Hf3ScGa2SnPt9 (space group Amm2) by ML-DFT-r2SCAN -> S-wave velocity VS 2.11 km/s
Au1 Cu1 In1 La1 (space group Pmc2₁) by ML-DFT-r2SCAN -> S-wave velocity VS 1.62 km/s